These calculated values have been blurred a little, so none is exact.

The conduction band step from La$_{2}$O$_{3}$ to CaIn$_{2}$P$_{2}$ that approximate r2SCAN+rVV10 with HSE06 band edges assigns to hexagonal CaIn$_{2}$P$_{2}$(0001) grown on trigonal La$_{2}$O$_{3}$(0001) is about -1.96 eV.
With approximate r2SCAN+rVV10 with HSE06 band edges, the conduction band step from AgCd$_{2}$GaS$_{4}$ to BP for F-43m BP(111)B on Pmn21 AgCd2GaS4(110) is about 0.60 eV.
The value we adopt for the approximate r2SCAN+rVV10 with HSE06 band edges conduction band step from BaNiO$_{3}$ to RbTmO$_{2}$ of P63/mmc BaNiO3(10-10) with a R-3m RbTmO2(0001) overlayer (remark: 4f levels left out) is about 3.76 eV.
Evaluating the conduction band step from CdF$_{2}$ to LaSeF for hexagonal LaSeF(10$\bar{1}$0) grown on cubic CdF$_{2}$(110) with approximate r2SCAN+rVV10 with HSE06 band edges gives 1.70 eV.
Result for rhombohedral IrF$_{3}$(0001) grown on rhombohedral Ba$_{3}$As$_{2}$O$_{8}$(0001), approximate r2SCAN+rVV10 with HSE06 band edges level, conduction band step from Ba$_{3}$As$_{2}$O$_{8}$ to IrF$_{3}$: about -1.34 eV.
Entry for cubic SrF$_{2}$(111) grown on orthorhombic RuGa$_{2}$(001): approximate r2SCAN+rVV10 with HSE06 band edges conduction band step from RuGa$_{2}$ to SrF$_{2}$ = about 2.6 eV.
What does approximate r2SCAN+rVV10 with HSE06 band edges give for the conduction band step from HfSe$_{2}$ to CaSc$_{2}$O$_{4}$ of orthorhombic CaSc$_{2}$O$_{4}$(001) grown on trigonal HfSe$_{2}$(0001)? 3.74 eV.
If approximate r2SCAN+rVV10 with HSE06 band edges is used for rhombohedral CdCN$_{2}$(01$\bar{1}$2) grown on tetragonal WO$_{3}$(001), the resulting conduction band step from WO$_{3}$ to CdCN$_{2}$ is 3.8 eV.
For Pnma SnSe(100) on I-42m Cu2ZnSiTe4(103), we find the approximate r2SCAN+rVV10 with HSE06 band edges conduction band step from Cu$_{2}$ZnSiTe$_{4}$ to SnSe to be -0.2 eV.
Note on Fm-3m MnSe(100) on Fm-3m CdO(100): conduction band step from CdO to MnSe with approximate r2SCAN+rVV10 with HSE06 band edges is about 2.39 eV.
With exchange and correlation described by approximate r2SCAN+rVV10 with HSE06 band edges, the conduction band step from BaMg$_{2}$Bi$_{2}$ to Bi$_{2}$Se$_{3}$ for rhombohedral Bi$_{2}$Se$_{3}$(0001) grown on trigonal BaMg$_{2}$Bi$_{2}$(0001) is about -1.5 eV.
Evaluating the conduction band step from RbYS$_{2}$ to NdRhO$_{3}$ for Pnma NdRhO3(100) on R-3m RbYS2(10-11) (remark: 4f levels left out) with approximate r2SCAN+rVV10 with HSE06 band edges gives about -0.24 eV.
In this work, the conduction band step from PtS$_{2}$ to SiC for 6H SiC(0001)B grown on trigonal PtS$_{2}$(0001) at the approximate r2SCAN+rVV10 with HSE06 band edges level is 2.2 eV.
Approximate r2SCAN+rVV10 with HSE06 band edges predicts the conduction band step from BaZrN$_{2}$ to ZnGa$_{2}$Te$_{4}$ for I-4 ZnGa2Te4(100) on P4/nmm BaZrN2(001) to be -0.28 eV.
Evaluating the conduction band step from HgCdTe$_{2}$ to CdTe for cubic CdTe(100) grown on tetragonal HgCdTe$_{2}$(001) [zincblende (100)] with approximate r2SCAN+rVV10 with HSE06 band edges gives 0.93 eV.
The short answer is that the approximate r2SCAN+rVV10 with HSE06 band edges conduction band step from C to MoTe$_{2}$ for hexagonal MoTe$_{2}$(0001) grown on cubic C(100) is -3.31 eV.
Applied to tetragonal ZrO$_{2}$(001) grown on rhombohedral GeTe(11$\bar{2}$0), approximate r2SCAN+rVV10 with HSE06 band edges gives the conduction band step from GeTe to ZrO$_{2}$ as about 0.59 eV.
The approximate r2SCAN+rVV10 with HSE06 band edges number for the conduction band step from RbErO$_{2}$ to Pr$_{2}$O$_{3}$ of trigonal Pr$_{2}$O$_{3}$(0001) grown on rhombohedral RbErO$_{2}$(0001) (remark: 4f levels left out) is -3.73 eV.
